At the ML-r²SCAN level, Cu6 Si2 Ti2 Zn1 [P-3m1] shows an estimated band-gap energy of 0.00 eV.
At the ML-r²SCAN level, Ag5 Mg1 Y4 [P4/mmm] shows an estimated band-gap energy of 0.00 eV.
According to ML-r²SCAN, N3 Sn1 Ta1 [C2/m] has an estimated band-gap energy of 1.35 eV.
According to ML-r2SCAN+rVV10, C13H11N3O7 [P21] has an estimated band-gap energy of 2.19 eV.